Estimated by a model fitted to DFT

| formula | theory | remark | interfacial work of separation [J/m2] |
|---|---|---|---|
| I4/mmm Pt2Si(100) on Pnma PtSi(101) | ML-predicted r2SCAN+rVV10 | - | 2.74 |
| vanadium(110)–wurtzite-type aluminum nitride (11−20) interface | ML-predicted r2SCAN+rVV10 | this method failed its lab check | 2.96 |
| cubic Nb3Pt(110) covered by monoclinic niobium triselenide (10-1) | ML-predicted r2SCAN+rVV10 | - | 2.55 |
| monoclinic titanium monoxide (20-1) covered by cubic niobium(111) | ML-predicted r2SCAN+rVV10 | - | 2.62 |
| cubic strontium selenide (100) covered by tetragonal boron arsenate (100) | ML-predicted r2SCAN+rVV10 | - | 0.45 |
| tetragonal tungsten disilicide (001) covered by cubic scandium dodecaboride (100) | ML-predicted r2SCAN+rVV10 | - | 3.42 |
| cubic magnesium orthogermanate (110) covered by monoclinic zirconium tritelluride (001) | ML-predicted r2SCAN+rVV10 | this method failed a lab check: work of separation | 0.41 |
| cubic scandium fluoride (100) covered by cubic germanium telluride (110) | ML-predicted r2SCAN+rVV10 | - | 0.34 |